A (11-20)-oriented surface of Ba1 Pt1 in R-3m, #166 was studied in an ML model of the study of adsorption in HSE06+D4 (starting from r2SCAN+rVV10's structures), where its E_ads(C) from HSE06+D4 equals 3.19 eV. Within ML-r2SCAN+rVV10, Br5 Cd1 Li1 Rb2 in Cmc2_1, #36 is found to have a CBM effective mass of 0.45 mₑ. a copper diselenide/silicon(111) Schottky junction was studied in ML-DFT (r2SCAN), where its γ_int equals -0.08 J/m^2. Within ML-DFT (r2SCAN), C5H8F4N2O in C2/c is found to have an E_form of -0.74 eV per atom.